Estimates, from a fitted model

Columns: ML-estimated mean atomic volume [Å³ per atom]; ML-estimated fusion temperature [K]; ML-estimated polycrystalline bulk modulus [GPa]
K12N2O14Ta2Ti3: 17.40 1300 48
B4Ti: 8.19 2700 240
Ni4Y: 13.91 1600 140
As4Zn: 22.2 900 54
BaFe2Si2: 19.42 1500 71
Al4Cu2H6N2Zr: 9.60 1200 100
F8Na3Nb: 12.80 820 36
Ca3TeO6: 12.93 2400 130
sodium tetrachloroindate: 27.5 610 14
As4NaO12Yb: 13.15 1300 70
O3Pr4: 19.91 1900 80
CO7Rb3SeSm: 17.67 1200 38
Ta9Zn3Sn8Ir14: 17.12 1900 200
Hg2Li4O7W: 11.33 1000 80
BRb: 33.1 950 14
K2ZnSn5O12 (Ia-3d): 13.75 1700 130
HSTe: 20.3 490 18
IOTi (Pmmn): 21.5 1500 34
BBrH6O10: 10.79 330 14
Na2.92Rb0.08Cu4S4: 17.82 1100 47
B6Ge2MgSe14: 22.0 940 35
NdS6Sr2Ta: 23.5 1700 67
BFe12H3Ir4V12: 11.43 1700 230
CrCsO3: 19.46 940 23
H2NO3Rb: 13.72 480 17
BaNd2Te4: 36.4 1700 39
Br3CF20Sb: 15.61 280 10
Ag3CsS5Sc2: 21.9 1300 57
Pr2Ni14B: 12.89 1600 160
Ba3H2La6O13 (Pc): 16.19 1900 90
Br3C6ClN3O2Se2: 20.6 430 9
C3Li3O9Pr: 10.69 1000 67